Surrogate-model predictions

{"compound": "hafnium dioxide (HfO2)", "space_group": "Pca2_1", "system": "K incorporated on the Hf sublattice complexed with interstitial H (K_Hf–H_i)", "method": "ML-HSE06", "binding energy of the complex for K_Hf^× + H_i^• ⇌ (K_Hf–H_i)^• (positive = bound) [eV]": 0.44}
{"compound": "diamond cubic Si", "space_group": "Fd-3m", "system": "Te on Si's site next to interstitial Cu", "method": "estimated HSE06", "binding energy of the complex for neutral defects (positive = bound) [eV]": 0.61}
{"compound": "rutile germanium oxide", "system": "Al incorporated on the Ge sublattice complexed with Nb incorporated on the Ge sublattice (Al_Ge–Nb_Ge)", "method": "ML-HSE06", "binding energy of the complex for neutral defects (positive = bound) [eV]": 4}
{"compound": "alpha-germanium", "system": "P at a substitutional site complexed with Te at a substitutional site (P_Ge–Te_Ge)", "method": "ML-HSE06", "binding energy of the complex for Fermi level at the valence band maximum (positive = bound) [eV]": -1.01}
{"compound": "rutile SnO2", "space_group": "P42/mnm", "system": "C on O's site next to interstitial Co", "method": "estimated HSE06", "binding energy of the complex for C_O^× + Co_i^• ⇌ (C_O–Co_i)^• (positive = bound) [eV]": 1.68}
{"compound": "zinc-blende boron nitride", "system": "Ga incorporated on the N sublattice complexed with Na incorporated on the B sublattice (Ga_N–Na_B)", "method": "surrogate HSE06", "binding energy of the complex for Ga_N^••• + Na_B^• ⇌ (Ga_N–Na_B)^•••• (positive = bound) [eV]": 5.76}
{"compound": "zinc-blende SiGe", "space_group": "F-43m", "system": "As on Si's site next to Re on Ge's site, an ordered alloy", "method": "ML-HSE06", "binding energy of the complex for As_Si^• + Re_Ge^× + e⁻ ⇌ (As_Si–Re_Ge)^× (positive = bound) [eV]": 0.75}
{"compound": "wurtzite gallium(III) nitride", "space_group": "P6_3mc", "system": "F incorporated on the N sublattice complexed with interstitial Cu (F_N–Cu_i)", "method": "ML-HSE06", "binding energy of the complex for Fermi level at the conduction band minimum (positive = bound) [eV]": 1.23}
{"compound": "2H-WS2", "space_group": "P63/mmc", "system": "Ba on W's site next to Cl on S's site", "method": "surrogate HSE06", "binding energy of the complex for Fermi level at the conduction band minimum (positive = bound) [eV]": 1.21}
{"compound": "2H-MoS2", "space_group": "P63/mmc", "system": "P on S's site next to Y on Mo's site", "method": "ML-predicted HSE06", "binding energy of the complex for neutral defects (positive = bound) [eV]": 0.44}
{"compound": "bixbyite indium sesquioxide", "system": "Ca incorporated on the In sublattice complexed with Ta incorporated on the In sublattice (Ca_In–Ta_In)", "method": "ML-HSE06", "binding energy of the complex for Fermi level at the host's own trapped hole's level (positive = bound) [eV]": 0.25}
{"compound": "HfSiO4", "space_group": "I41/amd", "system": "In on Si's site next to a vacancy of O", "method": "ML-HSE06", "binding energy of the complex for In_Si′ + Va_O′′ ⇌ (In_Si–Va_O)′′′ (positive = bound) [eV]": 0.72}
{"compound": "monoclinic ZrO2", "space_group": "P21/c", "system": "Li on Zr's site next to Ti on Zr's site", "method": "ML-HSE06", "binding energy of the complex for Li_Zr^• + Ti_Zr^× ⇌ (Li_Zr–Ti_Zr)^• (positive = bound) [eV]": 0.31}
{"compound": "tetragonal stannous oxide", "system": "K incorporated on the Sn sublattice complexed with Si incorporated on the Sn sublattice (K_Sn–Si_Sn)", "method": "ML-predicted HSE06", "binding energy of the complex for K_Sn′ + Si_Sn^× + h⁺ ⇌ (K_Sn–Si_Sn)^× (positive = bound) [eV]": 0.43}
{"compound": "monoclinic gallia", "system": "Al incorporated on the Ga sublattice complexed with Br incorporated on the O sublattice (Al_Ga–Br_O)", "method": "surrogate HSE06", "binding energy of the complex for Al_Ga^× + Br_O^• ⇌ (Al_Ga–Br_O)^• (positive = bound) [eV]": -0.06}
{"compound": "α-aluminium oxide", "space_group": "R-3c", "system": "As incorporated on the Al sublattice complexed with Ca incorporated on the Al sublattice (As_Al–Ca_Al)", "method": "ML-predicted HSE06", "binding energy of the complex for As_Al′′ + Ca_Al′ ⇌ (As_Al–Ca_Al)′′′ (positive = bound) [eV]": -0.49}
{"compound": "fluorite calcium difluoride", "system": "N incorporated on the F sublattice complexed with Sc incorporated on the Ca sublattice (N_F–Sc_Ca)", "method": "surrogate HSE06", "binding energy of the complex for N_F′ + Sc_Ca^• ⇌ (N_F–Sc_Ca)^× (positive = bound) [eV]": 1.24}
{"compound": "4H-carborundum", "system": "Cu incorporated on the Si sublattice complexed with a Si antisite on the C site (Cu_Si–Si_C)", "method": "ML-predicted HSE06", "binding energy of the complex for Cu_Si^× + Si_C^• + h⁺ ⇌ (Cu_Si–Si_C)^•• (positive = bound) [eV]": 2.62}
{"compound": "zinc-blende AlAs", "space_group": "F-43m", "system": "F on As's site next to a vacancy of As", "method": "ML-HSE06", "binding energy of the complex for F_As^•• + Va_As^• ⇌ (F_As–Va_As)^••• (positive = bound) [eV]": 0.02}
{"compound": "cubic diamond (carbon)", "system": "O at a substitutional site complexed with interstitial Na (O_C–Na_i)", "method": "surrogate HSE06", "binding energy of the complex for neutral defects (positive = bound) [eV]": 4.49}
{"compound": "zinc-blende InP", "space_group": "F-43m", "system": "Ga on P's site next to interstitial Li", "method": "ML-HSE06", "binding energy of the complex for Ga_P^× + Li_i^• ⇌ (Ga_P–Li_i)^• (positive = bound) [eV]": 0.29}
{"compound": "zinc-blende GaAs", "space_group": "F-43m", "system": "Ga on As's site next to W on Ga's site", "method": "surrogate HSE06", "binding energy of the complex for Fermi level at the conduction band minimum (positive = bound) [eV]": 1.18}
{"compound": "wurtzite AlN", "space_group": "P63mc", "system": "Zr on Al's site next to interstitial Mn", "method": "ML-predicted HSE06", "binding energy of the complex for neutral defects (positive = bound) [eV]": 1.02}
{"compound": "zinc-blende gallium(III) phosphide", "system": "B incorporated on the Ga sublattice complexed with Re incorporated on the Ga sublattice (B_Ga–Re_Ga)", "method": "surrogate HSE06", "binding energy of the complex for Fermi level at the conduction band minimum (positive = bound) [eV]": 0.07}